# Predictions of a model fitted to DFT for possibly hypothetical materials (not simulated directly)

compound	functional	interfacial energy σ [J m⁻²]
CoGa/AlN(0001) Schottky contact	ML-r2SCAN	1.77